Estimated by a model fitted to DFT

h-boron nitride, C–W complex (Cᵢ–W(B)) by estimated hybrid DFT (HSE06) (remark: shallow levels aren't counted) → transition level below conduction band (0/-1) 1.91 eV
germanium-I, Zn–Ga complex (Zn(Ge)–Ga(Ge)) by ML-predicted hybrid DFT (HSE06) (remark: shallow levels aren't counted) → transition level below conduction band (-1/-2) 0.48 eV
4H-SiC (P63mc), P on C's site next to interstitial K by ML-predicted hybrid DFT (HSE06) (remark: shallow levels aren't counted) → transition level below conduction band (+2/0) 0.17 eV
diamond cubic silicon (Fd3̄m), O–Pd complex (Oᵢ–Pd(Si)) by estimated hybrid DFT (HSE06) (remark: shallow levels aren't counted) → transition level below conduction band (0/-1) 0.2 eV
rhombohedral LAO (R3̄c), Zr–P complex (Zr(Al)–P(La)) by estimated hybrid DFT (HSE06) (remark: shallow levels aren't counted) → transition level below conduction band (-1/-2) 0.59 eV
MgO (magnesia) (Fm3̄m), P–N complex (P(O)–N(O)) by ML-hybrid DFT (HSE06) (remark: shallow levels aren't counted) → transition level below conduction band (+4/+2) 5.41 eV
wurtzite aluminum nitride (P6₃mc), Mn–Ga complex (Mn(Al)–Ga(Al)) by estimated hybrid DFT (HSE06) (remark: shallow levels aren't counted) → transition level below conduction band (+1/0) 4.27 eV
monoclinic zirconium dioxide, Cu–Ge complex (Cuᵢ–Ge(Zr)) by ML-hybrid DFT (HSE06) (remark: shallow levels aren't counted) → transition level below conduction band (+3/+2) 4.75 eV
monoclinic gallium(III) oxide, Sn–Na complex (Sn(Ga)–Na(Ga)) by ML-estimated hybrid DFT (HSE06) (remark: shallow levels aren't counted) → transition level below conduction band (0/-1) 3.17 eV
beta-silicon nitride, Zn–B complex (Zn(Si)–B(Si)) by surrogate hybrid DFT (HSE06) (remark: shallow levels aren't counted) → transition level below conduction band (0/-1) 5.14 eV
hexagonal La2O3 (P-3m1), C on La's site next to interstitial Co by surrogate hybrid DFT (HSE06) (remark: shallow levels aren't counted) → transition level below conduction band (0/-2) 1.52 eV
HfZrO₄ (HZO) (Pc), Si–Sc complex (Si(Zr)–Sc(Hf)), ordered alloy by ML-predicted hybrid DFT (HSE06) (remark: shallow levels aren't counted) → transition level below conduction band (-1/-2) 0.41 eV
2H-WSe2 (P63/mmc), Be on W's site next to interstitial F by estimated hybrid DFT (HSE06) (remark: shallow levels aren't counted) → transition level below conduction band (0/-1) 1.3 eV
ferroelectric orthorhombic hafnia, O–Na complex (Oᵢ–Na(Hf)) by ML-estimated hybrid DFT (HSE06) (remark: shallow levels aren't counted) → transition level below conduction band (+1/0) 4.93 eV
bixbyite indium(III) oxide, Ti–Mo complex (Ti(In)–Mo(In)) by ML-predicted hybrid DFT (HSE06) (remark: shallow levels aren't counted) → transition level below conduction band (+3/+2) 0.53 eV
α-aluminum oxide (R3̄c), O–As complex (Oᵢ–As(Al)) by ML-hybrid DFT (HSE06) (remark: shallow levels aren't counted) → transition level below conduction band (+2/0) 5.38 eV